Surrogate-model predictions for real and hypothetical materials (not first-principles results)

With ML-r2SCAN+U, we obtain for tetragonal MgW3O8 (space group I4mm) a shear modulus of 96 GPa.